Surrogate-model predictions

Compound; System; Theory; Migration barrier [eV]
3C-silicon carbide; C-vacancy-assisted migration of C-site vanadium, -2 charge state; estimated HSE06; 4.35